junction between LaLuO$_3$ and CaTiO$_3$, (001) orientation, at the in-plane lattice constant of AgNbO$_3$ / an ML model of a dielectric-dependent hybrid with spin–orbit coupling (remark: this method failed a lab check) / conduction-band edge of the second layer above that of the first layer: -3.21 eV